a-S$_{0.53}$Se$_{0.29}$Ge$_{0.18}$ by ML-r²SCAN+rVV10 (remark: a learned potential made the glass) → elastic modulus (E) 11.5 GPa
amorphous Ti36Fe27Zr21Si16 oxide by ML-r²SCAN+rVV10 (remark: a learned potential made the glass) → elastic modulus (E) 106 GPa
a-Pb$_{0.9}$Ta$_{0.06}$W$_{0.04}$O$_{x}$ by ML-r²SCAN+rVV10 (remark: a learned potential made the glass) → elastic modulus (E) 30.5 GPa
a-Ta$_{0.58}$Ga$_{0.31}$Bi$_{0.11}$O$_{2.08}$ by ML-r²SCAN+rVV10 (remark: a learned potential made the glass) → elastic modulus (E) 84 GPa
a-Ta$_{0.82}$Lu$_{0.13}$Zr$_{0.05}$O$_{x}$ by ML-r²SCAN+rVV10 (remark: a learned potential made the glass) → elastic modulus (E) 94 GPa
Pt$_{0.44}$Ni$_{0.35}$B$_{0.21}$ amorphous alloy by ML-r2SCAN (remark: a learned potential made the glass; the modulus is about 15% above a fully relaxed glass's) → elastic modulus (E) 116 GPa
amorphous Hf75Al25 oxide by ML-r²SCAN+rVV10 (remark: a learned potential made the glass) → elastic modulus (E) 155 GPa
amorphous Fe46P32W22 by ML-r2SCAN (remark: a learned potential made the glass; the modulus is about 15% above a fully relaxed glass's) → elastic modulus (E) 167 GPa
amorphous Si26Se63S11 by ML-r²SCAN+rVV10 (remark: a learned potential made the glass) → elastic modulus (E) 11.5 GPa
a-Hf$_{0.86}$Sc$_{0.07}$Y$_{0.07}$O$_{x}$ by ML-r²SCAN+rVV10 (remark: a learned potential made the glass) → elastic modulus (E) 148 GPa
amorphous Ta75As16Si9 oxide by ML-r²SCAN+rVV10 (remark: a learned potential made the glass) → elastic modulus (E) 82 GPa
amorphous silicon boron oxynitride (Si$_{0.8}$B$_{0.2}$O$_{0.93}$N$_{0.646}$) by ML-r²SCAN+rVV10 (remark: a learned potential made the glass) → elastic modulus (E) 120 GPa